These calculated values have been blurred a little, so none is exact

zinc blende boron nitride, diffusion of boron-site magnesium via boron vacancies, q=-4 by approximate HSE06 (remark: The guest and the vacancy have formal charges of one sign, so they may repel, and be kept together only by the definition) -> 3D migration barrier 4.15 eV